Formula; Symmetry; System; Theory; Work function Φ [eV]
Fe2Co3Pd; P-3m1; (01-13) surface; ML-r2SCAN; 4.80